Formula	Symmetry	Method	CB1–CB2 separation [eV]
SrPr2Po4	P2/m	ML-r2SCAN+rVV10	0.34
C8H18N3OP	P-1	ML-r2SCAN+rVV10	0.16
orthorhombic TbMoB4	Pbam	ML-r²SCAN	0.02
hexagonal Ra3Sr7ZnGeO13	P63	ML-r²SCAN	1.08
monoclinic Rb2PbIn2O6	C2/m	ML-r²SCAN	3.18
Dy2S3	Pnma	ML-r²SCAN	0.85
CsTlHgF6	P42nm	ML-r²SCAN	1.03
monoclinic CaBe2Al2N4	Cm	ML-r²SCAN	0.83
monoclinic Cd2Si4Te4S3	Cm	ML-r2SCAN+rVV10	0.49
tetragonal B2H18C24SO12	I4/m	ML-r2SCAN+rVV10	0.06
orthorhombic C2H6Cd3Br6N2O2	Pnnm	ML-r2SCAN+rVV10	0.30
monoclinic KScBr4	P2/c	ML-r2SCAN+rVV10	0.00
orthorhombic YTmS3	Fddd	ML-r2SCAN+rVV10	0.18
rhombohedral C16H16Se2	R-3	ML-r2SCAN+rVV10	0.04
trigonal SGeTe3	P-31m	ML-r2SCAN+rVV10	0.36
orthorhombic Ba2MgAs2	Ibam	ML-r2SCAN+rVV10	0.38
triclinic Zr4H8KFN8	P-1	ML-r2SCAN+rVV10	0.24
rhombohedral Rb3Tl3SnF8	R-3m	ML-r2SCAN+rVV10	0.81
monoclinic MgIn2Te2O2	C2	ML-r2SCAN+rVV10	1.48
monoclinic N16H16Se2	P21/c	ML-r2SCAN+rVV10	0.04
monoclinic SnC2H6F2	P21/c	ML-r2SCAN+rVV10	0.30
tetragonal MgOs2O6	P42/mnm	ML-r²SCAN	0.09
triclinic Mg3Ga6B3Sb7As2	P-1	ML-r2SCAN+rVV10	0.21
orthorhombic Na3Dy3HfTe8	Cmc21	ML-r²SCAN	0.03